Predictions of a model fitted to DFT

| Compound | Functional | Remark | Young's modulus of elasticity [GPa] |
|---|---|---|---|
| amorphous silicon-boron-nitrogen (11 at.% Si, 68 at.% B and 21 at.% N, density 2.272 g/cm³) | ML-r²SCAN+rVV10 | a learned potential made the glass | 220 |